Estimated by a model fitted to DFT

formula & space group & system & functional & remark & result \\
\hline
aluminum arsenide (AlAs) & - & nearest-neighbor $\mathrm{Si_{As}}$–$\mathrm{B_{Al}}$ pair & ML-estimated HSE06 & - & binding energy (positive if they attract) (B_Al(0) + Si_As(-1) → B_Al–Si_As(-1)) 0.2 eV \\
monoclinic hafnium oxide & P2$_1$/c, monoclinic & nearest-neighbor $\mathrm{N_{i}}$–$\mathrm{Li_{Hf}}$ pair & ML-estimated HSE06 & - & binding energy (positive if they attract) (Li_Hf(0) + N_i(+2) → Li_Hf–N_i(+2)) 2.96 eV \\
rutile germanium dioxide & - & nearest-neighbor $\mathrm{H_{i}}$–$\mathrm{Ti_{Ge}}$ pair & surrogate HSE06 & - & binding energy (positive if they attract) (Fermi level at the conduction band's bottom) 0.09 eV \\
4H-SiC & P63mc & As on Si's site next to Au on Si's site & estimated HSE06 & shallow levels aren't counted & transition level above valence band (+1/0) 0.45 eV \\
silicon (Si) & - & nearest-neighbor $\mathrm{Li_{i}}$–$\mathrm{Pd_{Si}}$ pair & ML-predicted HSE06 & - & binding energy (positive if they attract) (Pd_Si(-1) + Li_i(+1) + e⁻ → Pd_Si–Li_i(-1)) 0.9 eV \\
zinc blende SiGe & F$\bar{4}$3m, cubic & nearest-neighbor $\mathrm{Bi_{Ge}}$–$\mathrm{As_{Si}}$ pair, alloy with ordered site occupancy & estimated HSE06 & - & binding energy (positive if they attract) (As_Si(+1) + Bi_Ge(+1) + 2 e⁻ → As_Si–Bi_Ge(0)) 0.37 eV \\
cadmium telluride (CdTe) & - & interstitial Sb ($\mathrm{Sb_{i}}$) diffusion, charge state +1 & ML-estimated r²SCAN & - & migration barrier 0.62 eV \\
HfZrO4 & Pc & La on Zr's site next to S on O's site, an ordered alloy & ML-HSE06 & - & binding energy (positive if they attract) (La_Zr(-1) + S_O(-1) → La_Zr–S_O(-2)) 0.24 eV \\
BN & F-43m & Ca on B's site next to Nb on B's site & ML-HSE06 & shallow levels aren't counted & transition level above valence band (+2/+1) 0.21 eV \\
monoclinic gallium oxide & - & nearest-neighbor $\mathrm{K_{i}}$–$\mathrm{Ge_{Ga}}$ pair & surrogate HSE06 & - & binding energy (positive if they attract) (Ge_Ga(+1) + K_i(+1) + 2 e⁻ → Ge_Ga–K_i(0)) -0.17 eV \\
zinc-blende GaAs & F-43m & Re on Ga's site next to interstitial Mn & ML-HSE06 & shallow levels aren't counted & transition level above valence band (+2/+1) 0.22 eV \\
rhombohedral perovskite lanthanum aluminate & - & nearest-neighbor $\mathrm{v_{Al}}$–$\mathrm{v_{Al}}$ pair & ML-HSE06 & - & binding energy (positive if they attract) (Fermi level at the conduction band's bottom) -1.33 eV \\
magnesium oxide (MgO) & - & nearest-neighbor $\mathrm{v_{Mg}}$–$\mathrm{Zn_{Mg}}$ pair & ML-HSE06 & - & binding energy (positive if they attract) (Zn_Mg(+1) + v_Mg(0) → Zn_Mg–v_Mg(+1)) 0.79 eV \\
cuprite (cuprous oxide) & - & nearest-neighbor $\mathrm{H_{i}}$–$\mathrm{In_{Cu}}$ pair & ML-estimated HSE06 & - & binding energy (positive if they attract) (In_Cu(0) + H_i(0) → In_Cu–H_i(0)) 0.42 eV \\
monoclinic ZrO2 & P21/c & Al on Zr's site next to interstitial N & ML-HSE06 & - & binding energy (positive if they attract) (Fermi level at the host's own trapped hole's level) 2.26 eV \\
bixbyite indium oxide & - & nearest-neighbor $\mathrm{Sr_{In}}$–$\mathrm{Al_{In}}$ pair & estimated HSE06 & - & binding energy (positive if they attract) (Al_In(+1) + Sr_In(0) → Al_In–Sr_In(+1)) 0.69 eV \\
zinc-blende GaSb & F-43m & As on Ga's site next to C on Ga's site & estimated HSE06 & - & binding energy (positive if they attract) (Fermi level at the conduction band's bottom) 0.36 eV \\
zinc oxide (ZnO) & - & interstitial H ($\mathrm{H_{i}}$) diffusion, charge state -1 & ML-estimated HSE06 & - & migration barrier 1.2 eV \\
aluminum nitride (AlN) & - & nearest-neighbor $\mathrm{Li_{i}}$–$\mathrm{Na_{Al}}$ pair & estimated HSE06 & shallow levels aren't counted & transition level above valence band (+1/0) 0.7 eV \\
diamond (carbon) & - & nearest-neighbor $\mathrm{Cu_{i}}$–$\mathrm{Al_{C}}$ pair & estimated HSE06 & - & binding energy (positive if they attract) (Al_C(-1) + Cu_i(+1) → Al_C–Cu_i(0)) 1.73 eV \\
cubic scandium oxide & Ia$\bar{3}$, cubic & nearest-neighbor $\mathrm{Cl_{i}}$–$\mathrm{N_{O}}$ pair & ML-estimated HSE06 & - & binding energy (positive if they attract) (N_O(+1) + Cl_i(+1) → N_O–Cl_i(+2)) 1.05 eV \\
rutile (titanium dioxide) & - & nearest-neighbor $\mathrm{Y_{Ti}}$–$\mathrm{Te_{O}}$ pair & ML-HSE06 & shallow levels aren't counted & transition level above valence band (+6/+5) 0.25 eV \\
rutile tin dioxide & - & interstitial K ($\mathrm{K_{i}}$) diffusion, charge state +1 & surrogate r²SCAN & - & migration barrier 0.31 eV \\
zinc telluride (ZnTe) & - & interstitial Ga ($\mathrm{Ga_{i}}$) diffusion, charge state +1 & ML-predicted r²SCAN & - & migration barrier 0.97 eV \\
IGZO (InGaZnO$_4$) & P2/m, monoclinic & nearest-neighbor $\mathrm{Hf_{Zn}}$–$\mathrm{As_{Zn}}$ pair, alloy with ordered site occupancy & surrogate HSE06 & shallow levels aren't counted & transition level below conduction band (+2/+1) 0.04 eV \\
tetragonal strontium titanate & - & nearest-neighbor $\mathrm{Zn_{Sr}}$–$\mathrm{Na_{Sr}}$ pair & estimated HSE06 & - & binding energy (positive if they attract) (Na_Sr(-1) + Zn_Sr(+1) → Na_Sr–Zn_Sr(0)) 0.04 eV \\
CaF2 & Fm-3m & Te on F's site next to W on Ca's site & ML-estimated HSE06 & - & binding energy (positive if they attract) (between neutral defects) 4.14 eV \\
hafnium silicate (HfSiO$_4$) & I4$_1$/amd, tetragonal & nearest-neighbor $\mathrm{v_{O}}$–$\mathrm{Be_{Hf}}$ pair & estimated HSE06 & shallow levels aren't counted & transition level above valence band (+2/0) 0.78 eV \\
quartz (silica) & P3$_2$21, trigonal & nearest-neighbor $\mathrm{N_{O}}$–$\mathrm{Ba_{Si}}$ pair & ML-estimated HSE06 & - & binding energy (positive if they attract) (Ba_Si(+1) + N_O(0) → Ba_Si–N_O(+1)) 3.37 eV \\
cubic yttrium oxide & Ia$\bar{3}$, cubic & nearest-neighbor $\mathrm{Sb_{Y}}$–$\mathrm{Hf_{Y}}$ pair & estimated HSE06 & shallow levels aren't counted & transition level above valence band (-1/-2) 5.25 eV \\
wurtzite GaN & P63mc & Cl on N's site next to Nb on Ga's site & surrogate HSE06 & - & binding energy (positive if they attract) (Fermi level at mid-gap) -1.06 eV \\
α-alumina & R$\bar{3}$c, rhombohedral & nearest-neighbor $\mathrm{Ge_{Al}}$–$\mathrm{B_{Al}}$ pair & surrogate HSE06 & shallow levels aren't counted & transition level below conduction band (+2/+1) 7.7 eV \\